Surrogate-model predictions

Within ML-r2SCAN+rVV10, rhombohedral RhF3(10-14) with a cubic Ta(110) overlayer (remark: this method failed a lab check: work of separation) is found to have an interface separation energy of 5.17 J/m^2.

Within ML-r2SCAN+rVV10, tetragonal BaAu2O4(112) with a cubic Si(110) overlayer is found to have an interface separation energy of 4.32 J/m^2.

Within ML-r2SCAN+rVV10, cubic NbRuSb(110) with a tetragonal RuO2(110) overlayer (remark: this method failed a lab check: work of separation) is found to have an interface separation energy of 2.72 J/m^2.

Within ML-r2SCAN+rVV10, Pm-3m MgAu(100) on Pca21 ZrO2(100) (remark: this method failed a lab check: work of separation) is found to have an interface separation energy of 1.48 J/m^2.

Within ML-r2SCAN+rVV10, Cmcm VB(111) on P4/mmm BaNb4O6(001) is found to have an interface separation energy of 1.99 J/m^2.

Within ML-r2SCAN+rVV10, trigonal SiO2(10-10) with a hexagonal Pr(0001) overlayer (remark: this method failed a lab check: work of separation) is found to have an interface separation energy of 3.07 J/m^2.

Within ML-r2SCAN+rVV10, P63/mmc BN(0001) on R-3m RbLaO2(10-14) is found to have an interface separation energy of 0.36 J/m^2.

Within ML-r2SCAN+rVV10, Pm-3m HfRu(110) on F-43m CuBr(110) (remark: this method failed a lab check: work of separation) is found to have an interface separation energy of 1.88 J/m^2.

Pnma HfSi(110) on P2/c ScNbO4(110) was studied in ML-r2SCAN+rVV10 (remark: this method failed a lab check: work of separation), where its interface separation energy equals 1.55 J/m^2.

F-43m DyNiSb(110) on Fm-3m K2O(110) was studied in ML-r2SCAN+rVV10, where its interface separation energy equals 1.82 J/m^2.

tetragonal Tb2O2Te(101) with a cubic Nb3Sn(111) overlayer was studied in ML-r2SCAN+rVV10 (remark: this method failed a lab check: work of separation), where its interface separation energy equals 1.91 J/m^2.

Within ML-r2SCAN+rVV10, rhombohedral MoB2(01-12) with a cubic K(110) overlayer is found to have an interface separation energy of 1.24 J/m^2.